Estimates for ideal, clean interfaces

## Y(0001) deposited on CaMoO₄(001) (scheelite structure)
ML-r2SCAN+rVV10 results
remark: this method failed a lab check: a work of adhesion's change between two substrates
work of separation: 2.61 J/m^2

## D022 NbGa₃(112)/orthorhombic Nb₂C(100) interface
ML-r2SCAN+rVV10 results
work of separation: 3.71 J/m^2

## hexagonal Mg(101̄0)/orthorhombic ScGe(111) interface
ML-r2SCAN+rVV10 results
work of separation: 1.36 J/m^2

## cubic CdTe(110)/orthorhombic GeF₂(011) interface
ML-r2SCAN+rVV10 results
work of separation: 0.21 J/m^2